Estimates, from a fitted model

Columns: ML-estimated work function [electron volts]; ML-estimated Debye temperature [K]
YGe6: 4.35, 326
AlSi$_{2}$: 4.66, 511
K$_{6}$Ho$_{2}$GeSe$_{4}$S$_{4}$: 4.06, 208
KNdSiS$_{4}$: 4.38, 240
rhombohedral RbScSe$_{2}$ [R-3m]: 4.06, 251
Pt0.04Os0.96: 5.18, 464
TaTe$_{1.04}$S$_{0.96}$: 4.97, 176
LaTe$_{6}$: 4.78, 153
AlSe$_{2}$: 5.28, 206
LiAl$_{2}$: 3.81, 482
Li$_{5}$GaSi$_{2}$: 2.54, 487
SmCoSF: 4.16, 336
Gd0.31Eu0.69 [Im-3m]: 2.56, 126
Pr$_{4}$CuP$_{2}$O$_{12}$: 4.92, 401
RhSe$_{8}$Cl$_{4}$: 5.32, 164
CsSb2Ru2: 1.80, 184
Cs2SnP2Se9: 4.66, 143
La$_{0.9}$Pb$_{2.1}$Fe$_{2}$O$_{7}$: 4.59, 327
Rh$_{0.9}$Ir$_{0.1}$: 5.23, 470
La1.87Sr1.13Co2S7: 4.34, 294
B$_{2}$Sn$_{0.99}$Zn$_{1.01}$: 4.51, 411
H$_{6}$C$_{2}$SeOBr$_{2}$: 4.99, 190
CsFe$_{2}$P$_{2}$: 1.55, 325
PtPS$_{3}$: 5.61, 192